# A fitted model's guesses for known or invented materials (not first-principles results)

Sr2InAsS5 (space group No. 36)
functional: ML-r²SCAN+rVV10
conduction-band effective mass: 0.46 mₑ

WMo(BO3)2 (space group No. 148)
functional: ML-r²SCAN+U
conduction-band effective mass: 1.89 mₑ

CuMg2InTe4 (space group No. 121)
functional: ML-r²SCAN+rVV10
conduction-band effective mass: 0.184 mₑ

KBaYGe2O7 (space group No. 14)
functional: ML-r2SCAN
conduction-band effective mass: 0.47 mₑ

K3P (space group No. 194)
functional: ML-r²SCAN+rVV10
conduction-band effective mass: 0.195 mₑ

Rb2GdBr8 (space group No. 12)
functional: ML-r²SCAN+rVV10
conduction-band effective mass: 4.4 mₑ

TlGaPbCl8 (space group No. 12)
functional: ML-r²SCAN+rVV10
conduction-band effective mass: 1.69 mₑ

K2BaTiF6 (space group No. 71)
functional: ML-r²SCAN+U
conduction-band effective mass: 1.04 mₑ

Tl3H5SBr5N (space group Cmc21)
functional: ML-r²SCAN+rVV10
conduction-band effective mass: 0.59 mₑ

C16H12O8Zn (space group No. 105)
functional: ML-r²SCAN+rVV10
conduction-band effective mass: 6.1 mₑ

Si2H3CO3F9 (space group No. 36)
functional: ML-r²SCAN+rVV10
conduction-band effective mass: 1.70 mₑ

BaAs2O6 (space group No. 162)
functional: ML-r2SCAN
conduction-band effective mass: 0.48 mₑ